Surrogate-model predictions

| Formula | Theory | Remark | Result |
|---|---|---|---|
| Ti$_2$GaN(10$\bar{1}$0)/barium orthoplumbate (110) | estimated r2SCAN+rVV10 | this method failed a lab check: work of separation | separation work 2.27 J m⁻² |
| C40-type niobium disilicide (11$\bar{2}$1)/osmium(0001) interface | estimated r2SCAN+rVV10 | this method has passed no lab check, and failed one on pairs that react | ideal work of separation (W$_{sep}$) 5.02 J m⁻² |
| lutetium(10$\bar{1}$1)/ScNiSb(110) | estimated r2SCAN+rVV10 | this method failed a lab check: work of separation | separation work 2.47 J m⁻² |
| thorium monoselenide (100)/lanthanum vanadate (010) | estimated r2SCAN+rVV10 | this method failed a lab check: work of separation | separation work 1.04 J m⁻² |
| molybdenum disilicide (110)/aluminum arsenide (111)A | estimated r2SCAN+rVV10 | this method failed a lab check: work of separation | separation work 1.58 J m⁻² |
| copper(100)/indium monosulfide (010) | estimated r2SCAN+rVV10 | this method failed a lab check: work of separation | separation work 1.75 J m⁻² |
| Zr$_3$O(10$\bar{1}$1)/nickel ditelluride (0001) | estimated r2SCAN+rVV10 | - | separation work 2.44 J m⁻² |
| potassium bromide (100)/HfPdSn(110) | estimated r2SCAN+rVV10 | - | separation work 0.54 J m⁻² |
| neodymium oxybromide (001)/bismuth oxyselenide (112) | estimated r2SCAN+rVV10 | - | separation work 0.26 J m⁻² |
| ruthenium dioxide (100)/gallium(II) sulfide (0001) | estimated r2SCAN+rVV10 | this method failed a lab check: work of separation | separation work 0.32 J m⁻² |
| VSi-terminated A15-type trivanadium silicide (001)/potassium(110) interface | estimated r2SCAN+rVV10 | this method has passed no lab check, and failed one on pairs that react | ideal work of separation (W$_{sep}$) 1.1 J m⁻² |
| palladium(110)/cobalt monosilicide (100) | estimated r2SCAN+rVV10 | - | separation work 3.93 J m⁻² |
| NdGa$_2$(10$\bar{1}$1)/ilmenite-type calcium stannate (01$\bar{1}$2) | estimated r2SCAN+rVV10 | this method failed a lab check: work of separation | separation work 1.75 J m⁻² |
| platinum monogermanide (101)/hexagonal boron nitride (0001) | estimated r2SCAN+rVV10 | this method failed a lab check: work of separation | separation work 0.36 J m⁻² |
| Nb-terminated aluminium diboride-type niobium diboride (0001)/aluminum(001) interface | estimated r2SCAN+rVV10 | this method has passed no lab check, and failed one on pairs that react | ideal work of separation (W$_{sep}$) 4.4 J m⁻² |
| NdCd(110)/ditungsten boride (101) | estimated r2SCAN+rVV10 | - | separation work 3.3 J m⁻² |
| potassium zinc fluoride (110)/germanium(110) | estimated r2SCAN+rVV10 | - | separation work 0.93 J m⁻² |
| ScRh$_3$(100)/titanium(0001) | estimated r2SCAN+rVV10 | - | separation work 6.26 J m⁻² |
| titanium(0001)/tantalum carbide (100) | estimated r2SCAN+rVV10 | - | separation work 3.78 J m⁻² |
| Fm-3m SrTe(100) on R-3m Sr2NBr(0001) | estimated r2SCAN+rVV10 | - | separation work 0.22 J m⁻² |
| zirconium(10$\bar{1}$0)/Hf$_2$N$_2$S(0001) | estimated r2SCAN+rVV10 | this method failed a lab check: work of separation | separation work 2.93 J m⁻² |
| Pnnm PtGe2(010) on R-3 Ba2BiSbO6(01-12) | estimated r2SCAN+rVV10 | this method failed a lab check: work of separation | separation work 1.06 J m⁻² |
| tetragonal molybdenum dioxide (100)/aluminum(111) | estimated r2SCAN+rVV10 | - | separation work 2.39 J m⁻² |
| Pm-3m SrTl(100) on Fm-3m TaC(100) | estimated r2SCAN+rVV10 | - | separation work 1.45 J m⁻² |